Ca₃In₂IrO₉ [P3̄m1] by ML-HSE → estimated energy gap 1.66 eV
MgBe4TeSe4 [P21] by ML-HSE → estimated energy gap 3.81 eV
BiNaO₂ [I4₁/amd] by ML-G0W0 with spin-orbit coupling → estimated energy gap 1.51 eV
C₁₀H₁₄I₂N₈O₃ [P1̄] by ML-HSE → estimated energy gap 3.49 eV
IrO₄Ti [Pca2₁] by ML-HSE06 with spin-orbit coupling → estimated energy gap 0.81 eV
LaN₃SrTi [P4/nmm] by ML-evGW0 → estimated energy gap 1.77 eV
HgNa₂Se₄Sn [Pc] by ML-HSE → estimated energy gap 2.01 eV
F₂RuS [C2/c] by ML-HSE → estimated energy gap 1.45 eV
AgMg₂O₆Ru [R3] by ML-HSE → estimated energy gap 0.64 eV
RbKMg2As2 [P4mm] by ML-HSE → estimated energy gap 1.85 eV
CsBeVO4 [Pnma] by ML-HSE → estimated energy gap 5.09 eV
Cs4V4Ga3CoO18 [P-31c] by ML-HSE → estimated energy gap 4.27 eV